Formula & Space group & System & Theory & Remark & Transition level above valence band (0/-1) [eV] \\
\hline
cubic indium monophosphide & F$\bar{4}$3m, cubic & O dopant on a P site ($\mathrm{O_{P}}$) & ML-DFT (r2SCAN) & further charges may be stable & 1.33 \\
laurionite-type strontium hydroxide iodide & - & vacant I site ($\mathrm{Va_{I}}$) & ML-r2SCAN+rVV10 with HSE06 band edges & further charges may be stable & 4.76 \\
monoclinic lithium protactinium tin telluride Li$_3$PaSn$_2$Te$_6$ & C2/m, monoclinic & vacant Sn site ($\mathrm{Va_{Sn}}$) & ML-hybrid DFT (HSE06) & further charges may be stable & 0.06 \\
InAlAs2 & Pca21 & N on As's site & ML-r2SCAN+rVV10 with HSE06 band edges & further charges may be stable & 1.60 \\
tetragonal Ag$_2$BeSe$_4$Si & I$\bar{4}$, tetragonal & Ni dopant on a Be site ($\mathrm{Ni_{Be}}$) & ML-hybrid DFT (HSE06) & further charges may be stable & 1.68 \\
orthorhombic strontium bismuth oxide Sr$_2$Bi$_2$O$_7$ & Imma, orthorhombic & Nd dopant on a Bi site ($\mathrm{Nd_{Bi}}$) & ML-r2SCAN with HSE06 band edges & further charges may be stable; 4f levels left out & 1.02 \\
orthorhombic ordered Mg$_{0.5}$Zn$_{0.5}$Se & Pmn2$_1$, orthorhombic & Cu dopant on a Zn site ($\mathrm{Cu_{Zn}}$) & ML-DD-RSH-CAM & further charges may be stable & 1.73 \\
SrY2Se4 & P2/c & Li on Sr's site & ML-DD-RSH-CAM & further charges may be stable & 0.32 \\
tetragonal silver barium aluminum sulfide AgBa$_2$AlS$_4$ & I$\bar{4}$2m, tetragonal & Ba-on-Al antisite ($\mathrm{Ba_{Al}}$) & ML-r2SCAN+rVV10 with HSE06 band edges & further charges may be stable & 0.81 \\
Cs3Ba2USe6 & C2/m & As on Se's site & ML-r2SCAN+rVV10 with HSE06 band edges & further charges may be stable & 1.26 \\
zircon-type hafnium(IV) silicate & - & N dopant on an O site ($\mathrm{N_{O}}$) & ML-PBE0 & further charges may be stable & 3.01 \\
rhombohedral As$_2$SSb$_2$Te$_5$ & R3m, rhombohedral & Te-on-As antisite ($\mathrm{Te_{As}}$) & ML-hybrid DFT (HSE06) & further charges may be stable & 0.43 \\
BiSb3Te6 & Cm & N on Te's site & ML-r2SCAN+rVV10 with HSE06 band edges & further charges may be stable & 0.00 \\
tetragonal Al$_3$CuO$_2$S$_2$ & P$\bar{4}$m2, tetragonal & F dopant on a S site ($\mathrm{F_{S}}$) & ML-hybrid DFT (HSE06) & further charges may be stable & 1.64 \\
rhombohedral potassium metaniobate & R$\bar{3}$, rhombohedral & interstitial H ($\mathrm{H_{i}}$) & ML-DD-RSH-CAM & further charges may be stable & 5.98 \\
Cs2KAlP2 & Ibam & K vacancy & ML-r2SCAN+rVV10 with HSE06 band edges & further charges may be stable & 0.31 \\
cubic strontium monoselenide & Fm$\bar{3}$m, cubic & Li dopant on a Sr site ($\mathrm{Li_{Sr}}$) & ML-r2SCAN+rVV10 with HSE06 band edges & further charges may be stable & 0.46 \\
cubic germanium & Fd$\bar{3}$m, cubic & Ga at a substitutional site ($\mathrm{Ga_{Ge}}$) & ML-r2SCAN with HSE06 band edges & further charges may be stable & 0.03 \\
orthorhombic yttrium indium oxide Y$_3$InO$_6$ & Cmc2$_1$, orthorhombic & vacant Y site ($\mathrm{Va_{Y}}$) & ML-r2SCAN with HSE06 band edges & further charges may be stable & 1.45 \\
rhombohedral CdHgSSe & R3m, rhombohedral & vacant Cd site ($\mathrm{Va_{Cd}}$) & ML-r2SCAN+rVV10 with HSE06 band edges & further charges may be stable & 0.32 \\
rhombohedral rubidium scandium telluride RbScTe$_2$ & R$\bar{3}$m, rhombohedral & N dopant on a Te site ($\mathrm{N_{Te}}$) & ML-r2SCAN+rVV10 with HSE06 band edges & further charges may be stable & 0.09 \\
rhombohedral B$_2$BaO$_7$Sb$_2$ & R32, rhombohedral & N dopant on a Sb site ($\mathrm{N_{Sb}}$) & ML-r2SCAN with HSE06 band edges & further charges may be stable & 2.44 \\
monoclinic calcium hafnium zirconium nitride Ca$_3$HfZr$_2$N$_6$ & C2/m, monoclinic & Se dopant on a N site ($\mathrm{Se_{N}}$) & ML-hybrid DFT (HSE06) & further charges may be stable & 1.77 \\
CuHgSeBr & Pmma & As on Se's site & ML-DD-RSH-CAM & further charges may be stable & 1.38 \\